Neural-network predictions for possibly hypothetical materials (not first-principles results):

Crystal & Space group & Functional & Result \\
\hline
CdK6N10O2P6Se2 & P6mm, no. 183 & ML-DFT-r2SCAN & high-frequency dielectric constant ε_∞ (r2SCAN) 3.46 \\
Ni3O6S & R3, no. 146 & ML-r2SCAN+U and HSE06 & electronic contribution to the dielectric constant 4.02 \\